Output of a DFT surrogate for materials that may not exist (not calculations):

Calculations on a Ga0.6875In0.3125As/Al0.125Ga0.875As0.9375Sb0.0625 heterostructure, strained to InP (110) with ML-HSE06+SOC (remark: this method failed a lab check) yield a VBO (In0.3125Ga0.6875As relative to Al0.125Ga0.875As0.9375Sb0.0625) of -0.1 eV. With ML-HSE06+SOC, we obtain for an In0.8125Al0.1875As0.1875P0.8125/In0.75Al0.25As0.625P0.375 heterostructure, strained to GaSb (001) (remark: this method failed a lab check) a VBO (In0.8125Al0.1875As0.1875P0.8125 relative to In0.75Al0.25As0.625P0.375) of -0.1 eV. With ML-HSE06+SOC, we obtain for In0.1875Al0.8125As0.375Sb0.625/InAs0.5P0.5 on In0.75Al0.25As(001) (remark: this method failed a lab check) a VBO (In0.1875Al0.8125As0.375Sb0.625 relative to InAs0.5P0.5) of 0.4 eV. With ML-HSE06+SOC, we obtain for a Ga0.625Al0.375Sb/InP heterostructure, strained to In0.5Al0.5As (001) (remark: this method failed a lab check) a VBO (Al0.375Ga0.625Sb relative to InP) of 1.1 eV. Calculations on an Al0.625Ga0.375As0.3125P0.6875/Ga0.375Al0.625As heterostructure, strained to GaAs (110) with ML-HSE06+SOC (remark: this method failed a lab check) yield a VBO (Al0.625Ga0.375As0.3125P0.6875 relative to Al0.625Ga0.375As) of -0.2 eV. With ML-HSE06+SOC, we obtain for a Hg0.375Zn0.3125Mg0.3125S0.4375Se0.3125Te0.25/In0.3125Al0.6875As0.4375Sb0.5625 heterostructure, strained to In0.77Ga0.23As (001) (remark: this method failed a lab check) a VBO (Hg0.375Zn0.3125Mg0.3125S0.4375Se0.3125Te0.25 relative to In0.3125Al0.6875As0.4375Sb0.5625) of -0.8 eV. Calculations on an Al0.3125In0.6875P/GaAs heterostructure, strained to Ge (110) with ML-HSE06+SOC (remark: this method failed a lab check) yield a VBO (In0.6875Al0.3125P relative to GaAs) of -0.5 eV. Calculations on an Al0.875Ga0.125P0.8125Sb0.1875/Mg0.125Zn0.875S heterostructure, strained to Al0.5Ga0.5P (001) with ML-HSE06+SOC (remark: this method failed a lab check) yield a VBO (Al0.875Ga0.125P0.8125Sb0.1875 relative to Zn0.875Mg0.125S) of 1.5 eV. Calculations on Al0.6875Ga0.3125As0.3125Sb0.6875/GaSb on AlAs0.55Sb0.45(001) with ML-HSE06+SOC (remark: this method failed a lab check) yield a VBO (Al0.6875Ga0.3125As0.3125Sb0.6875 relative to GaSb) of -0.6 eV. Calculations on a GaSb0.625As0.375/GaAs heterostructure, strained to InP (001) with ML-HSE06+SOC (remark: this method failed a lab check) yield a VBO (GaAs0.375Sb0.625 relative to GaAs) of 0.3 eV. With ML-HSE06+SOC, we obtain for a GaP0.1875As0.8125/Ge heterostructure, strained to GaP (001) (remark: this method failed a lab check) a VBO (GaAs0.8125P0.1875 relative to Ge) of -0.7 eV. With ML-HSE06+SOC, we obtain for an InP/In0.25Al0.75As0.875Sb0.125 heterostructure, strained to InAs (001) (remark: this method failed a lab check) a VBO (InP relative to In0.25Al0.75As0.875Sb0.125) of -0.2 eV. Calculations on an In0.5Al0.1875Ga0.3125As/Ga0.75In0.25P heterostructure, strained to GaAs (001) with ML-HSE06+SOC (remark: this method failed a lab check) yield a VBO (In0.5Al0.1875Ga0.3125As relative to In0.25Ga0.75P) of 0.5 eV. Calculations on an Al0.25Ga0.75As0.3125P0.6875/GaAs heterostructure, strained to GaAs (001) with ML-HSE06+SOC (remark: this method failed a lab check) yield a VBO (Al0.25Ga0.75As0.3125P0.6875 relative to GaAs) of -0.3 eV. Calculations on an AlSb/In0.3125Al0.3125Ga0.375Sb heterostructure, strained to AlAs0.4375Sb0.5625 (001) with ML-HSE06+SOC (remark: this method failed a lab check) yield a VBO (AlSb relative to In0.3125Al0.3125Ga0.375Sb) of -0.4 eV. Calculations on a Ge0.1875Si0.8125/In0.625Al0.375As0.5625P0.4375 heterostructure, strained to GaAs (001) with ML-HSE06+SOC (remark: this method failed a lab check) yield a VBO (Si0.8125Ge0.1875 relative to In0.625Al0.375As0.5625P0.4375) of 0.2 eV. Calculations on an Al0.1875Ga0.8125As0.625P0.375/In0.3125Ga0.6875As0.25P0.75 heterostructure, strained to GaAs (110) with ML-HSE06+SOC (remark: this method failed a lab check) yield a VBO (Al0.1875Ga0.8125As0.625P0.375 relative to In0.3125Ga0.6875As0.25P0.75) of 0.1 eV. Calculations on an AlSb0.4375As0.5625/In0.5625Al0.4375As0.25P0.75 heterostructure, strained to InP (110) with ML-HSE06+SOC (remark: this method failed a lab check) yield a VBO (AlAs0.5625Sb0.4375 relative to In0.5625Al0.4375As0.25P0.75) of 0.4 eV. Calculations on an InAs/GaSb0.8125P0.1875 heterostructure, strained to InAs0.625P0.375 (001) with ML-HSE06+SOC (remark: this method failed a lab check) yield a VBO (InAs relative to GaP0.1875Sb0.8125) of -0.5 eV. Calculations on a Hg0.125Zn0.875S0.1875Se0.8125/Zn0.875Cd0.125S0.625Te0.375 heterostructure, strained to GaAs (001) with ML-HSE06+SOC (remark: this method failed a lab check) yield a VBO (Hg0.125Zn0.875S0.1875Se0.8125 relative to Zn0.875Cd0.125S0.625Te0.375) of -0.4 eV. Calculations on a Ge0.40625Si0.59375/Mg0.9375Hg0.0625S heterostructure, strained to GaAs (110) with ML-HSE06+SOC (remark: this method failed a lab check) yield a VBO (Si0.59375Ge0.40625 relative to Hg0.0625Mg0.9375S) of 2.4 eV. With ML-HSE06+SOC, we obtain for a GaAs/Al0.875Ga0.125As0.5Sb0.5 heterostructure, strained to InP (001) (remark: this method failed a lab check) a VBO (GaAs relative to Al0.875Ga0.125As0.5Sb0.5) of 0.2 eV. Calculations on a Mg0.9375Cd0.0625S/Ga0.25In0.75P heterostructure, strained to In0.25Ga0.75As (110) with ML-HSE06+SOC (remark: this method failed a lab check) yield a VBO (Cd0.0625Mg0.9375S relative to In0.75Ga0.25P) of -1.9 eV. Calculations on a CdSe/Al0.9375In0.0625As heterostructure, strained to Si (001) with ML-HSE06+SOC (remark: this method failed a lab check) yield a VBO (CdSe relative to In0.0625Al0.9375As) of -0.2 eV.